Estimates, from a fitted model

Table. ML-estimated bulk modulus K [GPa].
Ho₁₀.₄₈RuAl₂.₅₂, 57
GeNiO₄Zn, 175
Ir₂₃Te₆, 195
SmSi₄B₁₈N, 162
Na₃LaV₂O₈, 60
Al₀.₈Co₆.₃₂Mo₀.₆₁₆W₀.₂₆₄, 204
Ca₂AlSnSi₂O₉F, 119
Ti3Si0.94Ge0.06C2, 185
V13C2, 193
Li₆Nb₂GeIr₃O₁₅, 122
tetragonal Pt₃Sb (space group I4̄), 204
CoClO, 38.0
Gd₀.₉₉₅Cr₀.₀₀₅HO₂, 102
Sr2CaCu2(GdO4)2, 112
AsBiO3, 47.0
Na₄Sn₃H₁₀, 13.0
hexagonal BSb₀.₀₄P₀.₉₆ (space group P6₃mc), 164
Ga₁.₇In₀.₃O₃, 173
Zr₀.₁Sc₀.₅F₃.₅, 14.0
K(FeSn3)4, 69
Fe₁.₉₄₀₄Pt₀.₀₃₉₆Se₃, 37.7
Pr3Al5O12 (space group Ia-3d), 176
MnH₂SeO₅, 37.6
Cs₅V₃Te₁₆O₃, 15.3
PrCoIn₅, 73
SmRh₂As₂, 130
La₀.₃Ca₀.₇MnO₃, 178
hexagonal BaYbSi₄N₇ (space group P6₃mc), 177
VFeS₄, 52
cubic Al₃Sc₀.₈₃Ca₀.₁₇ (space group Pm3̄m), 83
monoclinic Fe(ClO₃)₂ (space group P2₁), 20.4
Na₇Cu₃, 14.5